Learned estimates of DFT results for known or invented materials.

BeCd3Te4 (I-42m) | ML-r2SCAN+rVV10 (remark: without LO-TO splitting) | top optical phonon 428 cm⁻¹
ScSbSe3 (P21/c) | ML-r2SCAN+rVV10 (remark: without LO-TO splitting) | top optical phonon 272 cm⁻¹
monoclinic beryllium cesium silicide BeCsSi2 (P2_1/m, #11) | ML-DFT (r2SCAN) (remark: without LO-TO splitting) | top optical phonon 651 cm⁻¹
SnVO4 (P-421m) | ML-r2SCANh (remark: without LO-TO splitting) | top optical phonon 808 cm⁻¹
monoclinic rubidium potassium neptunium selenide Rb2KNpSe4 (P2/m, #10) | ML-r2SCAN+rVV10 (remark: without LO-TO splitting) | top optical phonon 205 cm⁻¹
cubic BaCaAgBi intermetallic (F-43m, #216) | ML-r2SCAN+rVV10 (remark: without LO-TO splitting) | top optical phonon 130 cm⁻¹
rhombohedral silver sulfide AgS (R-3m, #166) | ML-r2SCAN+rVV10 (remark: without LO-TO splitting) | top optical phonon 387 cm⁻¹
tetragonal cesium copper gallium telluride Cs4CuGaTe4 (P-42m, #111) | ML-HSEsol (remark: without LO-TO splitting) | top optical phonon 198 cm⁻¹
triclinic AlYTbNdO6 (P-1, #2) | ML-hybrid DFT (HSE06) (remark: without LO-TO splitting) | top optical phonon 700 cm⁻¹
triclinic SrCo2P2O8 (P-1, #2) | ML-r2SCAN+U (remark: without LO-TO splitting) | top optical phonon 1165 cm⁻¹
CoMnPa2O8 (Immm) | ML-r2SCAN+U (remark: without LO-TO splitting) | top optical phonon 729 cm⁻¹
orthorhombic scandium tungsten nitride Sc2WN4 (Fmm2, #42) | ML-DFT (r2SCAN) (remark: without LO-TO splitting) | top optical phonon 854 cm⁻¹